At the ML-r2SCAN meta-GGA level, a dilute Si solute in Zn (P4132) shows an E_sol relative to the pure solute element of 0.77 eV.
According to ML-r2SCAN+rVV10 with HSE06 band edges, a hexagonal AuSn(10-11) contact on β-YSF(0001) (remark: this method failed a lab check) has a Schottky barrier height for electrons of 1.12 eV.